A fitted model's guesses for materials that may not exist:

Ta3Nb2W3 (space group Immm), (011) surface / ML-RPBE / RPBE-calculated sulfur adsorption energy ΔE_S* -3.09 eV